Predictions of a model fitted to DFT for real and hypothetical materials (not calculations).

When KInSb4 in Pnma is calculated with ML-r2SCAN+rVV10, the mean lattice thermal conductivity with one isotope of each element at 300 K by the Boltzmann equation in r2SCAN is 1.3 W/(m K). We ran ML-r²SCAN on Y5As4Se in R-3m, rhombohedral and found that its shear modulus is 56 GPa. We ran ML-r2SCAN+U on MgV8(PO4)12 in P1 and found that its formation energy is -2.5 eV per atom. We ran ML-r²SCAN on paired Pr-on-Li and Li-on-Pr antisites in LiPr2NbO6 in P2_1/c, monoclinic (charge: 0) and found that its energy to exchange two nearby atoms is 1.6 eV.